Machine-learning estimates for materials that may not exist

We ran ML-DFT-HSE06 on a (100) slab of Cs$_3$MnO$_4$(OH)$_2$·3H$_2$O (space group C2/c) (from the bulk band edges) and found that its ionization potential (IP) is 5.9 eV.
When Mg$_4$Be$_4$Te$_3$Se$_3$S$_2$ (space group Imm2) is calculated with ML-DFT-HSE06, the estimated bandgap energy is 3.1 eV.
When Ni$_{\mathrm{i}}$ diffusion in Ni$_3$CrN$_4$ (space group Pmn2$_1$) (ion charge: 2, path: the easiest) is calculated with ML-HSE06 on a learned potential's paths, the E$_{mig}$ is 0.7 eV.
We ran ML-r2SCAN+rVV10 on a (021) slab of Ta$_3$SnSeO$_5$ (space group Cmcm) and found that its electron work function is 4.4 eV.
When melt-quenched amorphous B-La-Y-O-N (cation ratio B:La:Y = 56:23:21, N/(N+O) = 0.19) is calculated with ML-r2SCAN+rVV10 (remark: a learned potential made the glass), the E-modulus is 77 GPa.
When Mg$_2$In$_6$Bi (space group C2/m) is calculated with ML-DFT-r2SCAN, the estimated bandgap energy is 0.0 eV.
We ran ML-r2SCAN+rVV10 with HSE06 band edges on Ca$_2$N/ML h-BN (remark: this method failed a lab check) and found that its Φ$_{Bn}$ is 1.9 eV.
When Hf$_2$Sb$_4$O$_{11}$Br$_2$ (space group P$\bar{1}$) is calculated with ML-r2SCAN+rVV10, the effective hole mass is 1.6 m0.